Estimated by a model fitted to DFT

surrogate HSE06 gives the 1NN complex of one Si atom in place of a host Hf atom with interstitial C in monoclinic HfO2 in P21/c a fixed-charge binding energy for Si_Hf(0) + C_i(+4) → Si_Hf–C_i(+4) of 2.3 eV.